Surrogate-model predictions

When diffusion of the Fe_Si-V_Si complex in 3C-SiC (2+ charge state) is calculated with ML-predicted HSE, the migration barrier is 6.44 eV.
When a defect pair of Te substituting for O and Lu substituting for Hf in m-HfO2 is calculated with surrogate HSE (remark: shallow levels aren't counted), the transition level above valence band (-1/-3) is 5.61 eV.